Machine-learning estimates, not calculations

{"formula": "orthorhombic Si2N2O", "case": "first-neighbour pair formed by an empty N lattice site and the Na_Si substitutional defect", "xc": "ML-predicted HSE06", "binding energy (positive if they attract) (Na_Si(-3) + v_N(-1) → Na_Si–v_N(-4)) [eV]": -0.6}
{"formula": "zinc-blende InP", "case": "cadmium substituting for indium paired with a Co_i interstitial", "xc": "ML-predicted HSE06", "binding energy of the +1 complex [eV]": 0.82}
{"formula": "4H-SiC", "case": "Bi(Si) diffusing via V(Si) with charge 0", "xc": "ML-r2SCAN", "migration barrier [eV]": 5.09}
{"formula": "θ-Al2O3", "case": "Ba_Al substitutional defect in the first coordination shell of an empty Al lattice site", "xc": "ML-estimated HSE06", "remark": "shallow levels aren't counted", "position of the -1/-2 level above the VBM [eV]": 2.31}